- C2H8Hg3NSb3S8 (Aem2): ML-r2SCAN+rVV10 shifted to the HSE06 gap zero-frequency electronic refractive index 2.48